This document contains no calculations or measurements, only machine-learned estimates of what each named method would give. Some random noise has been added.

Applied to the complex formed when one copper atom in an interstitial position joins the As4V complex in diamond cubic Si (Fd-3m) (remark: all defects neutral), ML-predicted HSE06 gives the stepwise interstitial binding energy as about 3.0 eV.
Based on ML-predicted HSE06, the E_b (positive = bound) for neutral pair from neutral constituents for S at a substitutional site adjacent to As at a substitutional site in diamond-cubic Ge (No. 227) is estimated at 1.0 eV.
The table lists the ML-predicted HSE06 total neutral-cluster binding energy for the B3AlV complex in elemental silicon as 3.3 eV.
Entry for the defect in diamond cubic silicon (Fd$\bar{3}$m, no. 227) made by adding the tantalum interstitial to the vacancy-dopant cluster SnV: ML-predicted HSE06 trapping energy (energy released when the neutral cluster binds one more neutral interstitial) = about 2.14 eV.
Our ML-predicted HSE06 estimate of the binding energy of the complex (neutral defects, > 0 is attractive) for O in an interstitial position neighboring S in an interstitial position (O$_{i}$–S$_{i}$) in diamond-cubic germanium (Fd$\bar{3}$m) is 0.7 eV.
Here the E_bind for neutral defects (positive if bound) for Y on Ge's site next to interstitial Hf in zinc-blende SiGe (F-43m, an ordered alloy) is given by ML-predicted HSE06 as 2.3 eV.
The value we adopt for the ML-predicted HSE06 binding energy (positive if they attract) (between neutral defects) of a N interstitial paired with Na at a substitutional site in diamond cubic Si is 2.4 eV.
The ML-predicted HSE06 functional places the incremental binding energy (separate cluster and interstitial minus the combined complex, all neutral) for the Sn3V complex in elemental silicon-I with an interstitial sulfur atom attached at 3.6 eV.
The table lists the ML-predicted HSE06 binding energy of the added interstitial for an extra nickel atom between lattice sites held at a vacancy whose nearest neighbours include two Sb in diamond-cubic Ge (remark: all defects neutral) as 2.3 eV.
Next is Nb at an interstitial site paired with Si-site Y in zinc-blende SiGe (compositionally ordered alloy), where ML-predicted HSE06 puts the association energy (neutral pair from neutral constituents, energy released on pairing) at about 2.2 eV.
ML-predicted HSE06 predicts the complex binding energy (positive means attraction) for neutral defects for the Zr_Si-Co_i associate in zinc blende SiGe (F-43m, chemically ordered alloy) to be 1.14 eV.
As for Ca on Si's site next to Te on Si's site in diamond cubic Si (Fd-3m), the binding energy (isolated defects minus complex) for neutral defects with ML-predicted HSE06 comes out at 2.8 eV.
In the ML-predicted HSE06 description of the Fe<sub>Ge</sub>–Be<sub>Ge</sub> center in diamond-cubic germanium (Fd-3m), the binding energy (positive if they attract) (between neutral defects) is about 0.29 eV.
The binding energy of the complex (neutral pair from neutral constituents, positive if bound) that ML-predicted HSE06 assigns to the complex formed by Bi replacing Si and a C interstitial in zinc-blende Si0.5Ge0.5 (alloy with ordered site occupancy) is 0.9 eV.
Method: ML-predicted HSE06; property: pair binding energy (isolated defects minus complex) for neutral defects; structure: Mg on Si's site next to interstitial F in diamond cubic Si (Fd-3m); value: 1.93 eV.
In the ML-predicted HSE06 description of S on Ge's site next to vanadium on Ge's site in zinc-blende SiGe (F-43m, an ordered alloy), the pair binding energy (neutral defects, > 0 is attractive) is about 1.1 eV.
Question: For a pair made of sulfur at the silicon position and beryllium at the silicon position in zinc-blende Si0.5Ge0.5 (ordered alloy structure), what is the association energy for neutral pair from neutral constituents (isolated defects minus complex) in ML-predicted HSE06? Answer: 1.8 eV.
